Estimates for ideal, clean interfaces

{"formula": "Pnma IrGe(001) on C2/m Nb6C5(11-1)", "xc": "surrogate r²SCAN+rVV10", "work of separation [J/m²]": 3.47}
{"formula": "Sm(0001)/Hf3AlN(010) stack", "xc": "surrogate r²SCAN+rVV10", "work of separation [J/m²]": 2.9}
{"formula": "ScAlN2(010) [wurtzite (10-10)]/InI(001) stack", "xc": "surrogate r²SCAN+rVV10", "work of separation [J/m²]": 1.19}
{"formula": "ThIr5(10-10)/PtTe(0001) stack", "xc": "surrogate r²SCAN+rVV10", "work of separation [J/m²]": 2.38}
{"formula": "Ni3P(100)/Pd3Sn(100) stack", "xc": "surrogate r²SCAN+rVV10", "work of separation [J/m²]": 3.24}
{"formula": "ZrC(100)/Au(100) stack", "xc": "surrogate r²SCAN+rVV10", "work of separation [J/m²]": 2.29}
{"formula": "MgPd(110)/Ti3SiC2(10-12) stack", "xc": "surrogate r²SCAN+rVV10", "work of separation [J/m²]": 2.59}
{"formula": "MgAl2O4(111)/Ca3V2O8(11-2) stack", "xc": "surrogate r²SCAN+rVV10", "work of separation [J/m²]": 2.07}
{"formula": "WC(11-20)/ScGe2(001) stack", "xc": "surrogate r²SCAN+rVV10", "work of separation [J/m²]": 3.2}
{"formula": "Ta2GaC(0001)/Ag(111) stack", "xc": "surrogate r²SCAN+rVV10", "work of separation [J/m²]": 3.39}
{"formula": "IrSi(011)/Y2C(10-14) stack", "xc": "surrogate r²SCAN+rVV10", "work of separation [J/m²]": 3.14}
{"formula": "Li2AgSb(100)/LaP(100) stack", "xc": "surrogate r²SCAN+rVV10", "work of separation [J/m²]": 1.03}
{"formula": "Imma BaAg2(121) on Fm-3m Pd(111)", "xc": "surrogate r²SCAN+rVV10", "work of separation [J/m²]": 2.68}
{"formula": "Y2BiO2(103)/Ar(100) stack", "xc": "surrogate r²SCAN+rVV10", "remark": "this method failed a lab check: work of separation", "work of separation [J/m²]": 0.17}
{"formula": "Cu2ZnSnSe4(001)/KMnF3(100) stack", "xc": "surrogate r²SCAN+rVV10", "work of separation [J/m²]": 0.88}
{"formula": "SrSn2As2(0001)/Ru7B3(0001) stack", "xc": "surrogate r²SCAN+rVV10", "work of separation [J/m²]": 2.66}
{"formula": "Co(0001) on KMgF3(110) (cubic perovskite structure)", "xc": "surrogate r²SCAN+rVV10", "remark": "this method failed a lab check: a work of adhesion's change between two substrates", "work of separation [J/m²]": 0.52}
{"formula": "Mo2B(101)/NbP(103) stack", "xc": "surrogate r²SCAN+rVV10", "work of separation [J/m²]": 3.65}
{"formula": "In(101) on BaF2(110) (fluorite structure)", "xc": "surrogate r²SCAN+rVV10", "remark": "this method failed a lab check: a work of adhesion's change between two substrates", "work of separation [J/m²]": 0.35}
{"formula": "P63/mcm Zr5Al3C(10-11) on I4/mcm CuAl2(211)", "xc": "surrogate r²SCAN+rVV10", "work of separation [J/m²]": 3.41}
{"formula": "Nb3Te(111)/GaS(0001) stack", "xc": "surrogate r²SCAN+rVV10", "remark": "this method failed a lab check: work of separation", "work of separation [J/m²]": 1.01}
{"formula": "BaNbO3(110)/Ca3WO6(10-1) stack", "xc": "surrogate r²SCAN+rVV10", "remark": "this method failed a lab check: work of separation", "work of separation [J/m²]": 2.58}
{"formula": "Pt(111)/cubic HfO2(110) stack", "xc": "surrogate r²SCAN+rVV10", "remark": "this method failed a lab check: work of separation", "work of separation [J/m²]": 1.66}
{"formula": "Pd(111) on ZrSi2(001) (C49 structure)", "xc": "surrogate r²SCAN+rVV10", "remark": "this method has passed no lab check, and failed one on pairs that react", "work of separation [J/m²]": 4.33}
{"formula": "CuS(0001)/LaCd(110) stack", "xc": "surrogate r²SCAN+rVV10", "work of separation [J/m²]": 2.52}
{"formula": "HfGe2(001)/monoclinic Al2O3(100) stack", "xc": "surrogate r²SCAN+rVV10", "remark": "this method failed a lab check: work of separation", "work of separation [J/m²]": 0.53}
{"formula": "Fm-3m CaSe(100) on F-43m AlAs(110)", "xc": "surrogate r²SCAN+rVV10", "work of separation [J/m²]": 0.33}
{"formula": "ScN(100)/ferroelectric orthorhombic ZrO2(100) stack", "xc": "surrogate r²SCAN+rVV10", "work of separation [J/m²]": 1.68}
{"formula": "InBi(001)/Co2B(110) stack", "xc": "surrogate r²SCAN+rVV10", "work of separation [J/m²]": 2.71}
{"formula": "CsBr(110)/TiO2(101) (I41/amd) stack", "xc": "surrogate r²SCAN+rVV10", "work of separation [J/m²]": 0.37}
{"formula": "Au(001) on ReO3(110)", "xc": "surrogate r²SCAN+rVV10", "remark": "this method has passed no lab check, and failed one on pairs that react", "work of separation [J/m²]": 0.5}
{"formula": "Hf5Te4(110)/Pd2Ge(11-21) stack", "xc": "surrogate r²SCAN+rVV10", "work of separation [J/m²]": 1.81}